Surrogate-model predictions

{"compound": "film of rhombohedral InSe (0001) on SiO2 (110) (I-42d)", "method": "ML-estimated r2SCAN+rVV10", "W_sep [J m-2]": 0.59}
{"compound": "film of cubic CoAl (110) on Cu3Au-type PaIr3 (110)", "method": "ML-estimated r2SCAN+rVV10", "W_sep [J m-2]": 5.04}
{"compound": "film of tetragonal Nb3B2 (100) on zircon-type TbPO4 (100)", "method": "ML-estimated r2SCAN+rVV10", "remark": "this method failed a lab check: work of separation", "W_sep [J m-2]": 1.84}
{"compound": "film of cubic YZn (110) on hexagonal Tc (0001)", "method": "ML-estimated r2SCAN+rVV10", "W_sep [J m-2]": 3.57}